README: all listed values are machine-learned estimates of what the stated method would give and should not be cited as calculations or measurements. Some random noise has been added.

Using surrogate DFT-r2SCAN, we find that the minimum segregation energy (interface minus semiconductor interior, at the most favourable site) for the NiSi/Ge(100) heterointerface hosting an interstitial N atom (remark: an idealized interface) is -1.95 eV.
Within the surrogate DFT-HSE06 approximation, the interstitial binding energy (relative to the existing neutral cluster and a distant neutral interstitial, positive if bound) for the complex formed when the Cr_i defect joins the dopant-decorated vacancy SnV in Ge takes the value about 2.6 eV.
In the surrogate DFT-HSE06 description of the platinum–cadmium complex (Pt_Si–Cd_Si) in diamond cubic Si, the pairing energy (neutral defects, positive if bound) is 0.9 eV.
The predicted binding energy (positive if they attract) (between neutral defects) for an Al-on-Zr substitution paired with the Zr vacancy in ordered Hf$_{0.5}$Zr$_{0.5}$O$_{2}$ (Pc, modeled as an ordered alloy), using surrogate DFT-HSE06, is 0.45 eV.
With exchange and correlation described by surrogate DFT-HSE06, the incremental binding energy (separate cluster and interstitial minus the combined complex, all neutral) for O at an interstitial site attached to the dopant-decorated vacancy Bi4V in diamond cubic elemental silicon is about 0.9 eV.
For the Cl-Si pair (ClO–SiO) in tetragonal SrTiO₃, surrogate DFT-HSE06 gives the binding energy (positive if they attract) (between neutral defects) as 1.1 eV.
With surrogate DFT-HSE06, the binding energy of the complex for neutral pair from neutral constituents (positive means attraction) for C on N's site next to interstitial Pt in BN (F-43m) is 5.5 eV.
Surrogate DFT-r2SCAN | a single S atom replacing Si at the interface between a-Dy0.6Hf0.4O1.7 and SiGe3(001) (remark: an idealized interface; a learned potential made the glass) | best-site segregation energy | -2.3 eV
With surrogate DFT-r2SCAN, the interface segregation energy for H at an interstitial site at the SiGe(100) face beneath a layer of a-La0.6Sc0.4O1.5 (remark: an idealized interface; a learned potential made the glass) is -0.7 eV.
For a complex of interstitial Ag and interstitial Cr in diamond cubic elemental silicon (Fd-3m), the binding energy (positive if they attract) (between neutral defects) at the surrogate DFT-HSE06 level of theory is 0.7 eV.
The predicted work of separation (relaxed separated slabs minus the joined interface, per unit area, with the impurity on its preferred side) for a layer of TiAl(101) on a substrate of ZrO2(210) (polar orthorhombic hafnia structure) with Mn at 0.56 monolayer coverage sandwiched between them (remark: not checked against measurements), using surrogate DFT-r2SCAN, is 1.65 J m-2.
For the interface between Pd(001) and ZrO2(101) (tetragonal zirconia structure) containing Cl at 3/4 monolayer coverage (remark: not checked against measurements), we find the surrogate DFT-r2SCAN relaxed work of separation (impurity left on the energetically preferred surface) to be 0.0 J m-2.
